Surrogate-model predictions

At the ML-r2SCAN+rVV10 level, Pnma GeS(001) on Immm RbO(001) shows a work per unit area to separate the interface into two free surfaces of 0.29 J m⁻². According to ML-r2SCAN+rVV10, the orthorhombic PdGe (101)/cubic ErMg (111) interface has a work per unit area to separate the interface into two free surfaces of 3.04 J m⁻².